Estimated by a model fitted to DFT

Si-I, H_i-Li_i complex
functional: ML-estimated HSE06
remark: shallow levels aren't counted
ε(+2/0) above the valence band maximum: 0.09 eV

cubic Sc2O3, indium replacing a scandium atom next to phosphorus at an oxygen site
functional: ML-predicted HSE06
remark: shallow levels aren't counted
E(-1/-3) − E_VBM: 5.62 eV